Estimates, from a fitted model

For each compound: ML-estimated transverse velocity [km/s]; ML-estimated formation enthalpy [eV per atom]; ML-estimated thermal conductivity κ [W/(m K)]
LuNi0.97Co0.03As (F-43m, #216): 2.6 -1.03 2.63
ZrMo1.6Ge0.4: 3.1 -0.33 13.6
Ga3F (Pnma, #62): 2.1 -0.89 23.7
TmWC2: 3.3 -0.48 14.5
YbPd0.98Co0.02Sb: 1.8 -1.05 4.21
Yb0.95Dy0.05ClO: 2.3 -3.35 3.74
NiB4 (R-3m): 5.9 -0.13 42.1
Sn3Xe: 1.6 -0.14 11.0